Estimates, from a fitted model

Table. ML-estimated formation enthalpy [eV/atom].
orthorhombic Eu2Te2O (space group #62) is -2.14
PdCl1.485O0.015 is -0.60
WAs2O7 is -1.65
MgH8SeO8 is -1.26
EuPCl6 is -1.62
Na2CrF5 (space group Cmcm) is -3.05
Hf6CoGa2 is -0.43
CaO2 is -2.26
Tb3Te6As4P3 is -0.78
P2Te3 is 0.04
cubic Hf2Ir (space group #227) is -0.77
YbAgF4 is -3.19
YGe11 is -0.14
KClF2 is -1.78
Ge2SbTeBr9 is -0.62
I3MnRb is -1.18
InIrS3 is -0.61
AsNi3 is -0.32
BiS0.75Se0.25I is -0.39
GaLa is -0.66
EuCrS4 is -1.28
cubic SeS2 (space group #225) is 0.01
NaLi2H6N3 is -0.42
CsH2F3 is -2.17
Cs5Mg19 is 0.00
HfO is -2.80
Rb3GeAu3Br16 is -0.83
MnSn4 is -0.06
As0.1P0.9 is -0.04
Sb3Pd is -0.28
Al5Sn3 is 0.01
Cd2SiS4 is -0.82